# Values estimated by a neural network

crystal; space group; method; remark; result
Sc4RuTe; P21/m; ML-r2SCAN; -; ΔEf -0.67 eV/atom
Td-WTe2/monolayer PdSe2 contact; -; ML-r2SCAN+rVV10; -; unrelaxed separation energy per unit area 0.28 J m⁻²
a-Lu0.52Ta0.3Zr0.18O0.598N0.861; -; ML-r2SCAN; a learned potential made the glass; ε(0) 22.7
GaP0.5625Sb0.4375/In0.875Al0.125As0.6875P0.3125 interface, pseudomorphic on GaAs0.8125Sb0.1875(110); -; ML-HSE06 + spin-orbit coupling; this method failed a lab check; conduction-band edge of In0.875Al0.125As0.6875P0.3125 above that of GaP0.5625Sb0.4375 -0.51 eV